Approximate values from a learned model for materials that may not exist:

Compound	Space group	Method	Remark	Result
C3H5N3O2	P-1	ML-HSE06	without LO-TO splitting	highest-frequency Γ mode without LO–TO splitting 3433 cm^-1
C-doped Rh at 500 K	-	ML-r2SCAN	-	grain-boundary segregation free energy ΔG_seg -0.8 eV